Estimated by a model fitted to DFT

Crystal & Symmetry & System & Functional & Binding energy (positive if they attract) (H_i(+1) + H_i(+1) → H_i–H_i(+2)) [eV] \\
\hline
MgO & Fm-3m & complex of H at an interstitial site and a single H interstitial at nearest-neighbour separation & ML-HSE06 & -0.08 \\